Surrogate-model predictions

{"formula": "diamond cubic Si", "case": "Cr_i–F_i", "xc": "ML-hybrid DFT (HSE06)", "remark": "shallow levels aren't counted", "trap level E_t − E_v (2+/0) [eV]": 0.24}
{"formula": "hexagonal BN", "case": "Be_B–Mo_B", "xc": "surrogate hybrid DFT (HSE06)", "remark": "shallow levels aren't counted", "trap level E_t − E_v (+/0) [eV]": 2.02}
{"formula": "sapphire (Al2O3)", "case": "interstitial O complexed with the vanadium interstitial", "xc": "surrogate hybrid DFT (HSE06)", "remark": "shallow levels aren't counted", "trap level E_t − E_v (3+/2+) [eV]": 2.1}
{"formula": "wurtzite GaN", "case": "Ag_Ga–Ca_Ga", "xc": "ML-estimated hybrid DFT (HSE06)", "remark": "shallow levels aren't counted", "trap level E_t − E_v (0/−) [eV]": 0.79}